Surrogate-model predictions

Q: What does surrogate HSE06 give for the Mn interstitial and a single Mn interstitial on neighbouring sites in monoclinic ZrO2 (remark: shallow levels aren't counted)?
A: The transition level below conduction band (+1/0) is 1.56 eV.

Task: estimate the ML-predicted HSE06 result for a single Zn atom replacing Si as a nearest neighbour of a single C interstitial in alpha-quartz SiO2 (remark: shallow levels aren't counted).
Answer: transition level below conduction band (-2/-4) 0.81 eV

Task: estimate the ML-predicted HSE06 result for the In_Ca-Sc_Ca complex in fluorite CaF2 (remark: shallow levels aren't counted).
Answer: charge transition level (-1/-2) below the conduction band minimum 0.38 eV

Q: What does ML-predicted HSE06 give for Ge on Si's site next to interstitial Be in zinc-blende SiC (remark: shallow levels aren't counted)?
A: The charge transition level (+2/0) below the conduction band minimum is 0.09 eV.

Q: What does ML-predicted HSE06 give for a nearest-neighbor pair of a Cu_i interstitial and a V_Ga vacancy in β-Ga2O3 (remark: shallow levels aren't counted)?
A: The +2/+1 thermodynamic level below the CBM is 3.24 eV.

Task: estimate the ML-estimated HSE06 result for the nearest-neighbour pair of the Cu_i defect and a single Ta atom replacing Hf in Hf0.5Zr0.5O2 in hafnia's polar orthorhombic form, with Hf and Zr in alternate (001) planes (remark: shallow levels aren't counted).
Answer: transition level below conduction band (-3/-4) 0.31 eV

Task: estimate the ML-HSE06 result for the P_La-V_O complex in rhombohedral perovskite LaAlO3 (remark: shallow levels aren't counted).
Answer: depth of the 0/-1 level below the CBM 1.21 eV

Task: estimate the ML-estimated HSE06 result for Ca on Ga's site next to Y on Ga's site in wurtzite GaN (remark: shallow levels aren't counted).
Answer: CBM-referenced depth of ε(+1/0) 3.09 eV

Q: What does ML-HSE06 give for Ba on the In sublattice with a single In vacancy as its nearest neighbour in bixbyite In2O3 (remark: shallow levels aren't counted)?
A: The transition level below conduction band (0/-1) is 1.12 eV.

Task: estimate the estimated HSE06 result for one C atom in place of a host O atom immediately neighbouring Mn substituting for Al in α-Al2O3 (remark: shallow levels aren't counted).
Answer: ε(+3/+2) measured down from the conduction band edge 6.12 eV

Q: What does ML-estimated HSE06 give for the first-neighbour pair formed by substitutional Al on the Ge site and Cu at an interstitial site in hexagonal GeO2 (remark: shallow levels aren't counted)?
A: The charge transition level (+2/+1) below the conduction band minimum is 5.26 eV.

Task: estimate the ML-predicted HSE06 result for a substitutional indium impurity at the beryllium site neighboring vanadium in an interstitial position in bromellite (BeO) (remark: shallow levels aren't counted).
Answer: (3+/2+) CTL below the CBM 5.91 eV